{"formula": "monoclinic Ba3Th2O7", "sg": "C2", "xc": "ML-r2SCAN meta-GGA", "phonon free energy at 100 K [meV atom⁻¹]": 37}